Surrogate-model predictions

wurtzite AlN, Ge atom occupying an Al site next to a Mn_Al substitution | ML-estimated HSE06 | binding energy of the complex formed via Ge_Al(+1) + Mn_Al(0) → Ge_Al–Mn_Al(+1) 0.06 eV
α-quartz SiO2, S on O's site next to Sc on Si's site | surrogate HSE06 | pair binding energy at total charge +2 3.94 eV